Estimates for ideal, clean interfaces

film of hexagonal CdS(11-20) on KI(110); estimated r²SCAN+rVV10; work of separation: 0.3 J/m²
film of InOF(011) on RuSb2(101); estimated r²SCAN+rVV10; work of separation: 1.23 J/m²
film of Na3P(0001) on hexagonal MoTe2(0001); estimated r²SCAN+rVV10; work of separation: 0.39 J/m²
film of Nb3Te(111) on TiSe2(0001); estimated r²SCAN+rVV10; work of separation: 2.01 J/m²
film of Cd(0001) on TaO2(110); estimated r²SCAN+rVV10; work of separation: 0.77 J/m²
film of LuN(100) on LaVO4(010); estimated r²SCAN+rVV10; work of separation: 1.14 J/m²
film of NdCuS2(001) on PbS(111); estimated r²SCAN+rVV10; work of separation: 0.45 J/m²
film of MoC(10-11) on Ba3V2O8(0001); estimated r²SCAN+rVV10 (remark: this method failed a lab check: work of separation); work of separation: 0.68 J/m²
film of WB(112) on Y5Si3(10-10); estimated r²SCAN+rVV10; work of separation: 3.36 J/m²
P3121 GeO2(10-11) on P42/mnm MgF2(100); estimated r²SCAN+rVV10; work of separation: 1.23 J/m²
C2/m ZnV2O6(001) on F-43m BAs(110); estimated r²SCAN+rVV10; work of separation: 1.48 J/m²
Cmmm Nb5B6(010) on I4/mcm Fe2B(001); estimated r²SCAN+rVV10; work of separation: 4.58 J/m²